Predictions of a model fitted to DFT for real and hypothetical materials

We ran ML-r²SCAN+rVV10 with HSE06 band edges on a Ni(111)/ZnO(11−20) (wurtzite structure) stack and found that its electron barrier is 0.20 eV.
We ran ML-DFT (r2SCAN) on PtAg5 (I4/mcm) and found that its estimated band gap is 0.00 eV.
We ran ML-r²SCAN+rVV10 on amorphous Si58Ta29Mo13 oxide (remark: a learned potential made the glass) and found that its density is 4.12 g/cm³.
When amorphous Al58Zn31Na11 oxide is calculated with ML-r²SCAN+rVV10 (remark: a learned potential made the glass), the formation energy is -2.67 eV/atom.